Compound, Symmetry, System, Method, Remark, Result
wadeite (K2ZrSi3O9), -, "N replacing O (N_O), under the most favorable growth conditions for the defect", ML-r2SCAN with HSE06 band edges, further charges may be stable, defect formation energy E^f for a mid-gap Fermi level 1.7 eV
SiGe, F-43m, H interstitial (H_i), ML-r2SCAN with HSE06 band edges, further charges may be stable, E(+/0) - E_VBM 0.5 eV
Sb(01-12) contact to 1L-h-BN, -, -, ML-r2SCAN+rVV10, -, work of separation without relaxation 0.3 J/m^2
Pt2Ag6Au (11-2) surface, C2/m, -, an ML model of the study of adsorption in HSE06+D4 (starting from r2SCAN's structures), -, HSE06+D4 adsorption energy of hydrogen -0.6 eV
La3CuIrRh7, R-3m, -, ML-DFT (r2SCAN), -, estimated energy band gap 0.0 eV
a-Si0.87Sr0.13OxNy (N/(N+O) = 0.26), -, -, an ML model of a learned potential, -, mass per unit volume 2.8 g/cm^3
AlZr5Si4, P4/m, (120) surface, ML-DFT (r2SCAN), -, workfunction 3.9 eV
Cs3BO3, Pbam, -, ML-DFT (r2SCAN), -, electron effective mass m* 0.5 m0
BaSr3O4, Cmmm, Pr replacing Sr (Pr_Sr), ML-hybrid DFT (HSE06), further charges may be stable; 4f levels left out, E(+/0) - E_VBM 4.2 eV
BaErAgSe3, Cmcm, -, ML-hybrid DFT (HSE06), -, optical permittivity ε_opt 6.4
P3121 Te(10-10) on R-3m Cs2O(0001), -, -, ML-r2SCAN+rVV10 with HSE06 band edges, -, hole barrier from the film into the substrate 0.1 eV
LiZr2Ir2CuSn2, R3m, -, ML-DD-r2SCANH with spin-orbit coupling, -, estimated energy band gap 0.9 eV
Rh3Co3Ga8 (001) surface, Immm, -, ML-DFT (r2SCAN), -, surface energy σ 1.4 J/m^2
amorphous Hf13Te87, -, -, ML-r2SCAN+rVV10, a learned potential made the glass, density (d) 6.0 g/cm^3
a-Ge32S18Se9Te41, -, -, ML-r2SCAN with HSE06's shift, a learned potential made the glass; this method failed a lab check, estimated Tauc band gap 0.8 eV
a-Zr0.64Al0.17Sr0.14La0.05OxNy (N/(N+O) = 0.24), -, -, ML-DFT (r2SCAN), a learned potential made the glass, static relative permittivity εr 21